Task: estimate the ML-r²SCAN result for trigonal Au5Cu6La4Si5 [P-31m].
Answer: ħω_p 3.70 eV